YSbS₃ (space group #160); ML-r2SCAN; strongest infrared line: 158 cm-1